Estimates, from a fitted model

The ML-estimated transverse sound speed of LiYS2 at room temperature is 2.96 km/sec.